LaScO3 (lanthanum scandium oxide) (space group Pnma), substitutional nickel impurity at the scandium site (Ni_{Sc}), growth conditions giving the lowest defect formation energy by ML-r2SCAN with HSE06 band edges (remark: further charges may be stable) → defect formation energy with EF halfway between the VBM and CBM -0.3 eV
LaRh3B2 (lanthanum rhodium boride) (space group P6/mmm) by ML-DFT-r2SCAN → average linear thermal expansion coefficient at 300 K 10 ×10⁻⁶ K⁻¹
amorphous SiO2/HfO2 interface modified by an oxide layer of 50 at.% Y and 50 at.% Zr on a cation basis by ML-DFT-r2SCAN (remark: a learned potential made the glass; this method failed a lab check; the HfO2 is largely crystalline) → Vth change -0.23 V
Mg5CaO6 (magnesium calcium oxide) (space group C2/m) by ML-DFT-HSE06 → ε∞ 3.1
C11H18F3NS3 (space group P21/m) by ML-r2SCAN+rVV10 → estimated band gap 3.3 eV
Ti7SiSn4O24 (space group P1) by ML-r2SCAN+U and HSE06 → static dielectric constant 34
Sc2Br5 in bilayer form by ML-r2SCAN+rVV10 (remark: this method failed a lab check) → work of adhesion (Wad) 0.19 J/m^2
Si–Al–Mg–O glass (23.7 at.% Si, 9 at.% Al, 3.2 at.% Mg and 64.1 at.% O) by an ML model of a learned potential → mass per unit volume 2.4 g/cm3
Ca-Sc compound CaSc4 (space group I4/mmm), neutral scandium monovacancy (V_{Sc}), scandium chemical potential at its upper limit by ML-DFT-r2SCAN → E_f 1.4 eV
Ag2SiTe3 (space group P21/c), vacancy-mediated silver self-diffusion, ion charge: 1, path: the easiest by ML-r2SCAN on a learned potential's paths → activation energy for migration 0.3 eV
interface of Al0.1875Ga0.8125As with Zn0.125Mg0.875S0.0625Se0.9375 (substrate: In0.5Ga0.5As(110)) by ML-HSE06 + SOC (remark: this method failed a lab check) → conduction band offset ΔEc (positive if lower in Al0.1875Ga0.8125As) 0.6 eV
BaTiTeO6 (space group P21/m) by ML-DFT-r2SCAN → static dielectric constant 14